None of the values below was calculated or measured; each is a machine-learned estimate of what the named method would yield. Some random noise has been added.

ML-predicted r2SCAN+rVV10 | NiAl(110) deposited over an amount of Si equivalent to 0.90 ML on MoSi2(001) (molybdenum disilicide structure) (remark: this method has passed no lab check, and failed one on pairs that react) | relaxed interfacial work of separation | 2.30 J/m2
For Ag(111)/N-ended ε-Fe2N-type Ta2N(-12-11) with O at an areal density of 5.9 nm^-2 between film and substrate (remark: not checked against measurements), the work of separation after relaxation expected from ML-predicted r2SCAN is about 0.9 J/m².
Within the ML-predicted r2SCAN+rVV10 approximation, the interfacial work of separation for the La(001)/Hf-ended orthorhombic perovskite-type SrHfO3(101) stack with B at 7.5 atoms per nm² between the layers (remark: this method failed a lab check: a work of adhesion's change between two substrates) takes the value 1.78 J/m2.
[ML-predicted r2SCAN+rVV10] The interfacial work of separation for Ag(111) in contact with Mo-ended Mo2B(001) (CuAl2 structure) across an interface containing 9.8 N atoms per square nanometre (remark: this method has passed no lab check, and failed one on pairs that react) is 1.6 J/m2.
According to ML-predicted r2SCAN, the work of separation (relaxed separated slabs minus the joined interface, per unit area, with the impurity on its preferred side) for Ag(111) deposited over 2/3 ML of B on ReB2(11-20) (rhenium diboride structure) (remark: not checked against measurements) equals 1.3 J/m².
The ML-predicted r2SCAN+rVV10 value of the impurity-modified work of separation for a film of Cd(0001) on zinc blende-type SiC(110) with 1.3e15 atoms/cm² of S at the interface (remark: this method failed its lab check) is 1.46 J/m².
Evaluating the relaxed adhesion energy (work per area to split the interface, minimized over which surface keeps the impurity) for Sn(100) bonded to CuAl2-type Mo2B(101) with 10.8 atoms/nm² of B in between (remark: not checked against measurements) with ML-predicted r2SCAN gives about 1.1 J/m².
If ML-predicted r2SCAN+rVV10 is used for the Mo(110)/VB(101) (CrB structure) stack with 8.1 atoms of S per square nanometre between the layers (remark: this method has passed no lab check, and failed one on pairs that react), the resulting relaxed separation work (lower of the values for leaving the impurity on the film or on the substrate) is 1.5 J/m2.
Turning to the Sc(0001)/In2O3(110) (bixbyite structure) interface after the addition of 12.4 atoms of O per square nanometre (remark: not checked against measurements), the ML-predicted r2SCAN relaxed work of separation amounts to 4.7 J/m2.
According to ML-predicted r2SCAN+rVV10, the work of separation (relaxed separated slabs minus the joined interface, per unit area, with the impurity on its preferred side) for the Cu(001)/baddeleyite-type HfO2(-111) interface with 1/3 ML of B (remark: this method failed a lab check: a work of adhesion's change between two substrates) equals 1.4 J/m2.
The ML-predicted r2SCAN data give the relaxed film-substrate work of separation for the interface between Pt(111) and SnO2(101) (rutile structure) containing a sheet density of 5.5e14 F atoms per cm² (remark: not checked against measurements) as 1.2 J/m².
Next is a film of Fe(110) on BaO-ended cubic perovskite-type BaTiO3(001) with 5.3 atoms/nm² of Cl at the interface (remark: this method failed a lab check: a work of adhesion's change between two substrates), where ML-predicted r2SCAN+rVV10 puts the impurity-modified work of separation at 0.48 J/m².
For a system consisting of the RuAl(110)/NiGe(011) (MnP structure) boundary decorated with a sheet density of 9.1e14 B atoms per cm² (remark: not checked against measurements), the ML-predicted r2SCAN relaxed separation work (lower of the values for leaving the impurity on the film or on the substrate) is 2.4 J/m².
ML-predicted r2SCAN+rVV10 puts the work of separation (relaxed separated slabs minus the joined interface, per unit area, with the impurity on its preferred side) for the Ta(110)/Ti-ended Ti2AlN(0001) (211 MAX structure) boundary decorated with B at a coverage of 0.90 ML (remark: this method has passed no lab check, and failed one on pairs that react) at about 6.1 J/m².
